These calculated values have been blurred a little, so none is exact

{"formula": "α-quartz SiO₂", "case": "C_O–Mg_Si pair", "xc": "approximate HSE06", "remark": "C_O–Mg_Si(+1) may not be converged", "binding energy (positive if they attract) (C_O(+2) + Mg_Si(-1) → C_O–Mg_Si(+1)) [eV]": 6.8}